Within ML-r2SCAN, VB13 (No. 12) is found to have an intensity reflection coefficient at 450 nm of 34.7 %.

Pd6CuAl (No. 123) was studied in ML-r2SCAN, where its intensity reflection coefficient at 450 nm equals 60.0 %.

Within ML-r2SCAN, YGa6Cu12Ru2 (No. 227) is found to have an intensity reflection coefficient at 450 nm of 54.6 %.

Within ML-r2SCAN, ReNiRhGa (No. 12) is found to have an intensity reflection coefficient at 450 nm of 56.5 %.

Within ML-r2SCAN, CaPd2O4 (No. 88) is found to have an intensity reflection coefficient at 450 nm of 20.7 %.

HoMnFe4 (No. 216) was studied in ML-r2SCAN, where its intensity reflection coefficient at 450 nm equals 53.8 %.

Within ML-r2SCAN, AuMg2Al6 (Fmmm) is found to have an intensity reflection coefficient at 450 nm of 81.7 %.

NbV5Sn2 (No. 115) was studied in ML-r2SCAN, where its intensity reflection coefficient at 450 nm equals 54.2 %.

HfPdPtGa (No. 216) was studied in ML-r2SCAN, where its intensity reflection coefficient at 450 nm equals 34.0 %.

Within ML-r2SCAN, HfNb8 (I4/mmm) is found to have an intensity reflection coefficient at 450 nm of 53.9 %.

Within ML-r2SCAN, LaPdNi14 (No. 123) is found to have an intensity reflection coefficient at 450 nm of 58.7 %.

Within ML-r2SCAN, Na2CdP (No. 216) is found to have an intensity reflection coefficient at 450 nm of 36.2 %.